Estimates for ideal, clean interfaces

## ZnTe(100) on top of TlBr(100)
ML-r2SCAN+rVV10 results
interfacial work of separation: 0.31 J m-2

## P6/mmm YB2(10-11) on Fm-3m Rb2SnCl6(110)
ML-r2SCAN+rVV10 results
remark: this method failed a lab check: work of separation
interfacial work of separation: 1.55 J m-2

## ZrSi(001) on top of Ba3SnO(100)
ML-r2SCAN+rVV10 results
interfacial work of separation: 1.29 J m-2

## BaF2(111) on top of CaAgAs(0001)
ML-r2SCAN+rVV10 results
interfacial work of separation: 0.57 J m-2

## Ru(10-11) on top of 4H SiC(11-20)
ML-r2SCAN+rVV10 results
remark: this method failed a lab check: work of separation
interfacial work of separation: 4.35 J m-2

## PdTe(10-11) on top of Pd(110)
ML-r2SCAN+rVV10 results
interfacial work of separation: 2.84 J m-2

## Cr(100) on top of ZnGa2Te4(100)
ML-r2SCAN+rVV10 results
remark: this method failed a lab check: work of separation
interfacial work of separation: 1.29 J m-2

## NiS(02-21) on top of PdTe2(0001)
ML-r2SCAN+rVV10 results
interfacial work of separation: 0.87 J m-2